ML-r²SCAN predicts that Ga4SnAs2Te (I-42m, No. 121) has an average lattice thermal conductivity κL at 300 K without isotope scattering (Boltzmann transport equation, r2SCAN) of 15.6 W/(m·K).
ML-r²SCAN gives Y14Sn3Ge7Se7O32 (Pbcm) (at 300 K) an isotopically pure lattice thermal conductivity of 2.40 W/(m·K).